Estimates from a network trained on simulations for materials that may not exist (not simulated directly):

With ML-r2SCAN+U, we obtain for FeO$_6$Sc$_3$ (C2, No. 5) an E(lowest non-FM order) − E(FM) of -6 meV per magnetic atom.
With ML-r2SCAN+U, we obtain for VTaZnO6 (#163) an electron effective mass in the ab plane of 2.33 m₀.
Calculations on AlLa$_3$Te$_7$Zn (P6$_3$, No. 173) with ML-r2SCAN+rVV10 yield a formation enthalpy with spin-orbit coupling of -1.39 eV atom⁻¹.
Calculations on AuSn$_3$Y$_4$ (P4/mmm, No. 123) with ML-r2SCAN meta-GGA yield a Fermi-level density of states of 0.549 per eV per atom.